{"formula": "SrZr2Al20", "sg": "Fd-3m", "xc": "ML-DFT (r2SCAN)", "predicted band gap [eV]": 0.0}
{"formula": "Ca2 Mg1 Mo1 O6", "sg": "P21/c, #14", "case": "(010) surface", "xc": "ML-DFT (PBEsol)", "ionisation energy [eV]": 6.3}
{"formula": "Se1 Te1", "sg": "P1, #1", "case": "point defect La_Se", "xc": "ML-r²SCAN+rVV10 with HSE06 band edges", "remark": "further charges may be stable", "transition level ε(+1/0) measured from the VBM [eV]": 0.6}
{"formula": "Al1 In1 Se6 Zn3", "sg": "Cm, #8", "xc": "ML-r²SCAN+U", "enthalpy of formation [eV/atom]": -0.9}
{"formula": "melt-quenched amorphous Ga2O3-ZnO-In2O3 (molar ratio 42.3:46.2:11.5)", "xc": "ML-r²SCAN+rVV10", "remark": "a learned potential made the glass", "formation energy per atom (E_form) [eV/atom]": -1.9}
{"formula": "Ag3 As2 Na3", "sg": "R-3m, #166", "case": "(01-12) surface", "xc": "ML-DFT (r2SCAN)", "adsorption energy E_ads of H at the r2SCAN level [eV]": 0.5}
{"formula": "LaAlO3", "sg": "P-42m", "case": "(100) surface, from the bulk band edges", "xc": "ML-DFT (r2SCAN)", "ionisation energy [eV]": 6.2}
{"formula": "O18 Ru7 Sr2", "sg": "P-1, #2", "xc": "ML-PBEsol+U", "electronic dielectric constant": 15}